Within ML-r2SCAN+rVV10 shifted to the HSE06 gap, monoclinic SbAs3Se6 (P21/m, No. 11) is found to have a refractive index at long wavelengths of 4.02.

Within ML-r2SCAN shifted to the HSE06 gap, rhombohedral RbBi(SeO4)2 (R-3, No. 148) is found to have a refractive index at long wavelengths of 1.79.

Within ML-r2SCAN+U shifted to the HSE06 gap, monoclinic MnBrF (P21/m, No. 11) is found to have a refractive index at long wavelengths of 1.77.

Within ML-r2SCAN+rVV10 shifted to the HSE06 gap, monoclinic CsMg2BrCl2 (P21/m, No. 11) is found to have a refractive index at long wavelengths of 1.86.

Within ML-r2SCAN+U shifted to the HSE06 gap, monoclinic potassium iron uranium oxide K3Fe2UO6 (C2/m, No. 12) is found to have a refractive index at long wavelengths of 1.96.

cubic potassium lithium antimonide KLi2Sb (Fm-3m, No. 225) was studied in ML-r2SCAN+rVV10 shifted to the HSE06 gap, where its refractive index at long wavelengths equals 2.62.

Fr2K2V2O7 (P212121) was studied in ML-r2SCAN shifted to the HSE06 gap, where its refractive index at long wavelengths equals 1.79.

Within ML-r2SCAN shifted to the HSE06 gap, BaCaBe2O4 (Pcca) is found to have a refractive index at long wavelengths of 1.80.

trigonal copper chromium titanium oxide CuCrTiO4 (P31m, No. 157) was studied in ML-r2SCAN+U shifted to the HSE06 gap, where its refractive index at long wavelengths equals 2.51.

Ba3CaTiTeO9 (P63mc) was studied in ML-r2SCAN shifted to the HSE06 gap, where its refractive index at long wavelengths equals 1.93.

orthorhombic Sr5CaAg14Ge7S27 (Cmc21, No. 36) was studied in ML-r2SCAN+rVV10 shifted to the HSE06 gap, where its refractive index at long wavelengths equals 2.43.

monoclinic C8H14ClN3O4W (P21, No. 4) was studied in ML-r2SCAN+rVV10 shifted to the HSE06 gap, where its refractive index at long wavelengths equals 1.77.